crystal; symmetry; theory; remark; result
tetragonal Ag2BiGePd4; I-42m, No. 121; ML-r2SCAN+rVV10; -; plasma frequency 4.7 eV
Hf3Sc4Fe3Cu2; Pmmn; ML-r²SCAN; -; bulk modulus 95 GPa
amorphous BeO on monolayer WSe2; -; ML-r2SCAN with hybrid band edges; "a learned potential made the glass; this method failed a lab check"; electron barrier 3.3 eV
monoclinic ordered Rb0.5Na0.5Er2TaW2O12; C2, No. 5; ML-PBE0; -; static dielectric constant 17
antifluorite Na2Te (111)/hexagonal CdSe (10-10) stack; -; ML-r2SCAN+rVV10 with HSE06 band edges; -; valence offset (film less substrate) 0.0 eV
tetragonal tricalcium silicate; P4/nmm, No. 129; ML-r²SCAN; -; hole mass 2.0 m_e
monoclinic Al2Ge2O7 (100)/orthorhombic Mg2SiO4 (010) stack; -; ML-r2SCAN+rVV10 with HSE06 band edges; -; valence offset (film less substrate) 0.0 eV
a-Bi–Ta–La–O (34.1 at.% Bi, 3.1 at.% Ta, 1.6 at.% La and 61.2 at.% O); -; ML-r2SCAN+rVV10; a learned potential made the glass; Young's modulus 45 GPa